Estimated by a model fitted to DFT

According to ML-predicted DFT-HSE06, the N-Se pair (N_O–Se_O) in rutile tin dioxide (P42/mnm, no. 136) has a binding energy (positive if they attract) (N_O(0) + Se_O(+2) → N_O–Se_O(+2)) of 1.16 eV.
At the ML-predicted DFT-HSE06 level, the C-F pair (C_Ga–F_N) in wurtzite gallium nitride shows a binding energy (positive if they attract) (C_Ga(+1) + F_N(+2) → C_Ga–F_N(+3)) of 0.68 eV.
At the ML-estimated DFT-HSE06 level, the F-N pair (F_i–N_i) in alpha-quartz silica shows a binding energy (positive if they attract) (F_i(-1) + N_i(+1) → F_i–N_i(0)) of 2.6 eV.
At the estimated DFT-HSE06 level, the Se-Fe pair (Se_P–Fe_i) in cubic gallium phosphide shows a binding energy (positive if they attract) (between neutral defects) of 0.04 eV.
According to ML-estimated DFT-HSE06, the C-F pair (C_Y–F_O) in C-type yttrium oxide has a binding energy (positive if they attract) (C_Y(-3) + F_O(0) → C_Y–F_O(-3)) of 2.01 eV.
According to ML-DFT-HSE06, Ge on Si's site next to S on Si's site in 3C-SiC (F-43m) has a binding energy (positive if they attract) (between neutral defects) of -0.04 eV.
At the surrogate DFT-HSE06 level, the Cl-Ga pair (Cl_O–Ga_In) in bixbyite indium oxide shows a binding energy (positive if they attract) (Fermi level at the conduction band's bottom) of 0.41 eV.
At the ML-estimated DFT-HSE06 level, La on Hf's site next to interstitial Mn in HfZrO4 (Pc) (an ordered alloy) shows a binding energy (positive if they attract) (La_Hf(-1) + Mn_i(+5) → La_Hf–Mn_i(+4)) of 1.11 eV.